Approximate values: calculated results with some random noise added.

For Rh alloyed with Mg (T = 600 K), the approximate r2SCAN most negative segregation energy is about -0.50 eV.
For a B-on-C substitution next to a B-on-C substitution in 4H-CSi, the approximate HSE06 binding energy (positive means attraction) for neutral pair from neutral constituents is about 1.2 eV.
The approximate HSE06 value of the binding energy (positive means attraction) for neutral pair from neutral constituents for an As-on-Si substitution next to a B-on-Si substitution in 4H-CSi (#186) is about 2.92 eV.
For Al_Ge at the a-Ti$_{0.50}$(Si,Ge)0.50/Si$_{0.5}$Ge$_{0.5}$ interface (layer 1, site 2, neighbors: 3 Ti + 2 Ge + 1 Si, sample 10), the approximate r2SCAN (Ansatz, unrelaxed, cells: 4, k points: 2) segregation energy E$_{seg}$ from the bulk is -0.42 eV.
Using approximate r2SCAN+rVV10 with HSE06 band edges, we find that the ΔE$_v$ (ZrNCl relative to SnSe$_2$) for monolayer SnSe$_2$ stacked on monolayer ZrNCl (remark: this method failed a lab check: barrier for holes) is about -0.8 eV.
Approximate r2SCAN | Ge on a lattice site next to the N interstitial in diamond cubic Si (#227) | transition level ε(+/0) measured from the VBM | 0.12 eV
Within approximate r2SCAN, the binding energy (positive means attraction) for (Mg$_{\mathrm{Zr}}$–F$_{\mathrm{i}}$)$^{-}$ from Mg$_{\mathrm{Zr}}^{0}$ + F$_{\mathrm{i}}^{-}$ for a Mg-on-Zr substitution next to the F interstitial in monoclinic O$_2$Zr (remark: Mg_Zr–F_i(-1) can rearrange into a lower defect; Mg_Zr–F_i can rearrange into a lower defect; F_i can rearrange into a lower defect) comes to about 1.1 eV.
Result for In$_{0.6875}$Ga$_{0.3125}$As$_{0.75}$Sb$_{0.25}$/InAs, pseudomorphic on GaSb(001), approximate HSE06+SOC level, ΔE$_v$ (In$_{0.6875}$Ga$_{0.3125}$As$_{0.75}$Sb$_{0.25}$ relative to InAs): about 0.3 eV.
According to approximate HSE06, the metastable transition level ε(6+/5+) measured down from the CBM for a C-on-O substitution next to the Ga self-interstitial in monoclinic Ga$_2$O$_3$ (remark: C_O–Ga_i(+6) may not be converged) equals 2.76 eV.
For a Σ13(510) grain boundary in Mo with S at interstitial sites 1 and 2, the approximate LDA (VASP, on a learned potential's structure) GB segregation energy E$_{seg}$ per defect is about -2.11 eV.
For a system consisting of Zr on Si's site next to a vacancy of Si in α-quartz SiO2 (P3221) (remark: a lower state of Zr_Si–v_Si(+1) may be missing; Zr_Si–v_Si can rearrange into a lower defect), the approximate HSE06 transition level ε(+/0) measured from the VBM is 0.87 eV.
Approximate r2SCAN puts the energy of the lowest-lying structure found with net charge 0 and pair distance 3.53 Å, referenced to the closest pair for a B-on-Si substitution next to a F-on-O substitution in alpha-quartz O$_2$Si at about 2.25 eV.
The value we adopt for the approximate PBE0 binding energy (positive means attraction) for (W$_{\mathrm{Hf}}$–V$_{\mathrm{O}}$)$^{2-}$ from W$_{\mathrm{Hf}}^{-}$ + V$_{\mathrm{O}}^{-}$ of a W-on-Hf substitution next to the O vacancy in monoclinic HfO$_2$ (#14) is 1.50 eV.
Applied to Hg0.3125Zn0.6875S0.1875Se0.8125/Hg0.0625Mg0.9375S0.5625Te0.4375 on InP(001), approximate HSE06+SOC gives the ΔE$_v$ (Hg$_{0.3125}$Zn$_{0.6875}$S$_{0.1875}$Se$_{0.8125}$ relative to Hg$_{0.0625}$Mg$_{0.9375}$S$_{0.5625}$Te$_{0.4375}$) as about 0.0 eV.
If approximate r2SCAN is used for a Σ13(510) W grain boundary with P at interstitial site 1, the resulting GB segregation energy E$_{seg}$ per defect is -3.10 eV.
For the energy of the lowest-lying structure found with net charge -2 and pair distance 4.5 Å, referenced to the closest pair for a Ca-on-Ga substitution next to a Ca-on-Ga substitution in α-GaN, the approximate r2SCAN value is -0.14 eV.
The approximate HSE06 value of the binding energy (positive means attraction) for neutral pair from neutral constituents for an indium–oxygen divacancy in c-In$_2$O$_3$ is 3.84 eV.
